Values estimated by a neural network for known or invented materials (not first-principles results).

compound	theory	segregation free energy at grain boundaries (ΔF_seg) [eV]
La in Rh at 550 K	ML-r2SCAN meta-GGA	-1.81
platinum containing dissolved gallium at 500 kelvin	ML-r2SCAN meta-GGA	-0.11
copper containing dissolved thallium at 400 kelvin	ML-r2SCAN meta-GGA	-0.77
palladium containing dissolved germanium at 750 kelvin	ML-r2SCAN meta-GGA	-0.59
tantalum containing dissolved ruthenium at 400 kelvin	ML-r2SCAN meta-GGA	-0.47
Y in Au at 700 K	ML-r2SCAN meta-GGA	-0.41
aluminum containing dissolved vanadium at 900 kelvin	ML-r2SCAN meta-GGA	-0.21
cobalt containing dissolved thallium at 600 kelvin	ML-r2SCAN meta-GGA	-0.93
K in hcp Co at 600 K	ML-r2SCAN meta-GGA	-1.75
cobalt containing dissolved nitrogen at 700 kelvin	ML-r2SCAN meta-GGA	-0.61
cobalt containing dissolved indium at 700 kelvin	ML-r2SCAN meta-GGA	-0.68
Sr in Pt at 750 K	ML-r2SCAN meta-GGA	-1.47
copper containing dissolved rhenium at 700 kelvin	ML-r2SCAN meta-GGA	-0.26
aluminum containing dissolved bromine at 750 kelvin	ML-r2SCAN meta-GGA	-1.61
nickel containing dissolved gold at 650 kelvin	ML-r2SCAN meta-GGA	-0.61
copper containing dissolved fluorine at 850 kelvin	ML-r2SCAN meta-GGA	-0.90
silver containing dissolved fluorine at 800 kelvin	ML-r2SCAN meta-GGA	-0.59
rhodium containing dissolved cobalt at 600 kelvin	ML-r2SCAN meta-GGA	-0.18
tantalum containing dissolved oxygen at 600 kelvin	ML-r2SCAN meta-GGA	-1.38
aluminum containing dissolved ruthenium at 450 kelvin	ML-r2SCAN meta-GGA	-0.48
palladium containing dissolved hydrogen at 750 kelvin	ML-r2SCAN meta-GGA	-0.11
molybdenum containing dissolved beryllium at 600 kelvin	ML-r2SCAN meta-GGA	-1.36
nickel containing dissolved fluorine at 900 kelvin	ML-r2SCAN meta-GGA	-1.40
titanium containing dissolved chlorine at 500 kelvin	ML-r2SCAN meta-GGA	-0.40